Machine-learning estimates, not calculations

Q: What does ML-predicted r2SCAN+rVV10 give for the Re-terminated ReB2(0001)/Ni(001) interface (remark: this method has passed no lab check, and failed one on pairs that react)?
A: The work of interfacial separation per unit area is 5.6 J/m^2.

Task: estimate the ML-predicted r2SCAN+rVV10 result for tetragonal Ba2PbO4(112) covered by SnSe(100) (Pnma).
Answer: interface separation energy 0.96 J/m^2

Q: What does ML-predicted r2SCAN+rVV10 give for cubic TbNiSb(100) covered by cubic Ag(100) (remark: this method failed a lab check: work of separation)?
A: The interface separation energy is 1.88 J/m^2.

Q: What does ML-predicted r2SCAN+rVV10 give for rhombohedral Sr2NI(0001) covered by tetragonal FePt(101) (remark: this method failed a lab check: work of separation)?
A: The interface separation energy is 0.32 J/m^2.

Task: estimate the ML-predicted r2SCAN+rVV10 result for cubic Ir3Ge7(110) covered by cubic Pt(111).
Answer: interface separation energy 3.48 J/m^2

Q: What does ML-predicted r2SCAN+rVV10 give for rhombohedral Ba3Nb2O8(01-12) covered by tetragonal NbIr(110) (remark: this method failed a lab check: work of separation)?
A: The interface separation energy is 1.55 J/m^2.

Q: What does ML-predicted r2SCAN+rVV10 give for orthorhombic PdP2O6(210) covered by cubic GaSb(111)B?
A: The interface separation energy is 1.08 J/m^2.

Q: What does ML-predicted r2SCAN+rVV10 give for orthorhombic Pt3Ge2(100) covered by hexagonal Pt2Si3(0001)?
A: The interface separation energy is 3.22 J/m^2.

Task: estimate the ML-predicted r2SCAN+rVV10 result for hexagonal Ti3Al(10-10) covered by cubic TbZn(100).
Answer: interface separation energy 3.17 J/m^2

Task: estimate the ML-predicted r2SCAN+rVV10 result for hexagonal NbSe2(0001) covered by tetragonal Hf3Ge2(110).
Answer: interface separation energy 1.78 J/m^2

Task: estimate the ML-predicted r2SCAN+rVV10 result for orthorhombic Mo2C(010) covered by hexagonal NiAs(10-10).
Answer: interface separation energy 2.76 J/m^2

Task: estimate the ML-predicted r2SCAN+rVV10 result for P63/mmc Os(10-10) on Fm-3m Mg2Ge(110) (remark: this method failed a lab check: work of separation).
Answer: interface separation energy 3.25 J/m^2

Task: estimate the ML-predicted r2SCAN+rVV10 result for cubic ZrRu(110) covered by cubic Ta(111).
Answer: interface separation energy 3.94 J/m^2

Task: estimate the ML-predicted r2SCAN+rVV10 result for hexagonal TaSi2(0001) covered by cubic Cr(110).
Answer: interface separation energy 4.47 J/m^2

Q: What does ML-predicted r2SCAN+rVV10 give for orthorhombic CoAsS(120) covered by cubic Mo(110) (remark: this method failed a lab check: work of separation)?
A: The interface separation energy is 2.72 J/m^2.

Task: estimate the ML-predicted r2SCAN+rVV10 result for cubic CrN(100) covered by tetragonal BiOF(001).
Answer: interface separation energy 1.04 J/m^2

Task: estimate the ML-predicted r2SCAN+rVV10 result for cubic NaH(100) covered by tetragonal Mo3B2(100) (remark: this method failed a lab check: work of separation).
Answer: interface separation energy 1.44 J/m^2

Task: estimate the ML-predicted r2SCAN+rVV10 result for tetragonal Pb2ZrTiO6(100) [perovskite (110)] covered by hexagonal LaCu2(10-11) (remark: this method failed a lab check: work of separation).
Answer: interface separation energy 2.12 J/m^2

Q: What does ML-predicted r2SCAN+rVV10 give for P4/mmm FePt(100) on R3c LiTaO3(11-20) (remark: this method failed a lab check: work of separation)?
A: The interface separation energy is 1.75 J/m^2.

Q: What does ML-predicted r2SCAN+rVV10 give for orthorhombic V2MoO8(010) covered by hexagonal LaSeF(10-12)?
A: The interface separation energy is 1.62 J/m^2.

Q: What does ML-predicted r2SCAN+rVV10 give for cubic TiRe(111) covered by cubic NbRh3(100)?
A: The interface separation energy is 5.07 J/m^2.

Q: What does ML-predicted r2SCAN+rVV10 give for cubic Ta(100) covered by cubic Ti3InN(110)?
A: The interface separation energy is 4.47 J/m^2.

Q: What does ML-predicted r2SCAN+rVV10 give for tetragonal PdS(001) covered by cubic LiF(100)?
A: The interface separation energy is 0.35 J/m^2.

Task: estimate the ML-predicted r2SCAN+rVV10 result for Imma NiFe2O4(100) [spinel (110)] on Fm-3m SrF2(110).
Answer: interface separation energy 1 J/m^2

Task: estimate the ML-predicted r2SCAN+rVV10 result for P21/m MoTe2(001) on P63/mmc Ho(10-11).
Answer: interface separation energy 1.91 J/m^2

Task: estimate the ML-predicted r2SCAN+rVV10 result for cubic Li2Te(110) covered by monoclinic MoTe2(001) (remark: this method failed a lab check: work of separation).
Answer: interface separation energy 0.29 J/m^2

Q: What does ML-predicted r2SCAN+rVV10 give for R-3m HgIn(01-12) on Pm-3m NbO(100)?
A: The interface separation energy is 2.31 J/m^2.

Task: estimate the ML-predicted r2SCAN+rVV10 result for hexagonal Nb3S4(10-10) covered by trigonal Ti3O(10-10).
Answer: interface separation energy 2.39 J/m^2

Q: What does ML-predicted r2SCAN+rVV10 give for orthorhombic Hf3AlN(001) covered by tetragonal Ni2B(101)?
A: The interface separation energy is 4.22 J/m^2.

Q: What does ML-predicted r2SCAN+rVV10 give for tetragonal CoGa3(111) covered by trigonal Ti3O(0001)?
A: The interface separation energy is 3.78 J/m^2.

Q: What does ML-predicted r2SCAN+rVV10 give for rhombohedral CuGaO2(01-12) covered by orthorhombic Zn2SnO4(001) [spinel (100)]?
A: The interface separation energy is 1.7 J/m^2.

Task: estimate the ML-predicted r2SCAN+rVV10 result for orthorhombic TiSi(001) covered by hexagonal HfB2(0001).
Answer: interface separation energy 3.86 J/m^2